PbZrO3/Sr0.5Pb0.5HfO3 on Ba0.5Pb0.5Ti0.5Sn0.5O3(001)
functional: an ML model of a dielectric-dependent hybrid + spin-orbit coupling
remark: this method failed a lab check
valence band step from Sr$_{0.5}$Pb$_{0.5}$HfO$_{3}$ to PbZrO$_{3}$: 0.02 eV

interface of SrTiO$_{3}$ with NaNb$_{0.25}$Ta$_{0.75}$O$_{3}$, strained to LaInO$_{3}$ (001)
functional: an ML model of a dielectric-dependent hybrid + spin-orbit coupling
remark: this method failed a lab check
valence band step from NaTa$_{0.75}$Nb$_{0.25}$O$_{3}$ to SrTiO$_{3}$: 0.31 eV